Re₃B–Si(110) interface / ML-r2SCAN / interfacial energy 1.27 J/m²
BeO(0001)A grown on GaSb(100) / ML-r²SCAN+rVV10 with HSE06 band edges / valence band offset (BeO relative to GaSb) -4.99 eV
double-layer Li₂SeO₃ / ML-r²SCAN+rVV10 (remark: this method failed a lab check) / work of separation W_sep 0.254 J/m²
Hf₂O [R3̄m] / ML-PBEsol / estimated band gap 0.00 eV
Sn₂SeS₃ [P1̄] / ML-r²SCAN+rVV10 / hole mass 1.01 mₑ
amorphous Zr0.7Mg0.3O1.7 on 4H-SiC / ML-r²SCAN with hybrid band edges (remark: a learned potential made the glass; this method failed a lab check) / conduction band discontinuity (Zr₀.₇Mg₀.₃O₁.₇ relative to 4H-SiC) 0.46 eV
Ba₂(C₃O₃N₃)(OCN) [P1̄], (101) facet / ML-r2SCAN / surface energy γ 0.33 J/m²
Be₂Ge₃CN₄ [Cmc2₁] / ML-r2SCAN / me* 0.38 mₑ